We used a machine-learned model to estimate what the named method would give for every value below; these are not calculations or measurements. Some random noise has been added.

Method: ML-predicted HSE06; property: neutral-state binding energy; structure: monolayer WS2 with the F-on-S substitution sitting right next to an added Cu atom on top of the layer; value: 0.7 eV.
ML-predicted HSE06 puts the pairing energy (isolated neutral defects minus neutral pair, positive if bound) for Sc2O3 (Ia-3) with substitutional Pd on the Sc site sitting right next to a single Te atom replacing O at 3.0 eV.
The predicted complex binding energy (sum of the two neutral formation energies minus that of the neutral pair) for a single Mo interstitial next to one F atom in an interstitial position in zinc-blende GaAs, using ML-predicted HSE06, is 1.4 eV.
Based on ML-predicted HSE06, the defect-pair binding energy (all species neutral, positive for attraction) for a defect pair in rock-salt MgO with an extra Co atom between lattice sites next to Be substituting for Mg is estimated at about 3.7 eV.
According to ML-predicted HSE06, the complex binding energy (sum of the two neutral formation energies minus that of the neutral pair) for the nearest-neighbour pair of Sc at an interstitial site and one S atom in place of a host As atom in BAs equals 0.9 eV.
Evaluating the binding energy (drop in energy from two distant neutral defects to one neutral pair) for Ba on a host lattice site directly beside an extra F atom between lattice sites in C with ML-predicted HSE06 gives 2.3 eV.
The defect-pair binding energy for a defect pair in polar orthorhombic HfO2 with N substituting for O next to a single Au interstitial (remark: all defects neutral), according to ML-predicted HSE06, is 1.51 eV.
The ML-predicted HSE06 prediction for the binding energy (energy released when two neutral defects form a neutral pair) of a single Mo adatom adjacent to Cd occupying one W site in monolayer WSe2 is 2.7 eV.
ML-predicted HSE06 predicts the neutral-pair binding energy for a defect pair in BAs (F-43m) with one Cr atom in place of a host B atom next to the As vacancy to be 2.8 eV.
Result for interstitial Zn and a single Li interstitial in adjacent positions in the anatase TiO2 lattice, ML-predicted HSE06 level, pair binding strength (energy by which the neutral pair lies below its separate neutral constituents): about 0.4 eV.
What does ML-predicted HSE06 give for the pair binding strength (energy by which the neutral pair lies below its separate neutral constituents) of Sb substituting for Al adjacent to C at a site normally held by N in AlN? 5.8 eV.
In this work, the pair binding strength (energy by which the neutral pair lies below its separate neutral constituents) for Mn at an interstitial site directly beside one Ca atom in place of a host B atom in BAs at the ML-predicted HSE06 level is about 2.7 eV.
At the ML-predicted HSE06 level, the pair stabilization energy (energy saved by combining two neutral defects into a neutral complex) for the Sc interstitial adjacent to an interstitial Al atom in In0.5Ga0.5As, with In and Ga in alternate (001) planes (the real alloy is mostly random) is about 0.12 eV.
Evaluating the defect-defect binding energy for the nearest-neighbour configuration of Cu at an interstitial site and substitutional Sb on the Hf site in hafnon, HfSiO4 (remark: all defects neutral) with ML-predicted HSE06 gives 1.45 eV.
Estimated pair binding strength (energy by which the neutral pair lies below its separate neutral constituents) for the 1NN complex of Sb occupying one Te site with one P atom in place of a host Cd atom in CdTe (F-43m) (ML-predicted HSE06): 1.6 eV.
Q: What is the ML-predicted HSE06 pairing energy (isolated neutral defects minus neutral pair, positive if bound) for a defect pair in monolayer MoS2 with an extra Mo atom on the monolayer next to the Na adatom? A: 1.51 eV.
For Br at a site normally held by As paired with an extra Mn atom between lattice sites at nearest-neighbour distance in zinc-blende AlAs, the binding energy (neutral pair relative to its separate neutral parts, positive if bound) at the ML-predicted HSE06 level of theory is 0.0 eV.
Method: ML-predicted HSE06; property: pairing energy (isolated neutral defects minus neutral pair, positive if bound); structure: Te occupying one F site adjacent to the C_i defect in CaF2 (Fm-3m); value: 2.2 eV.
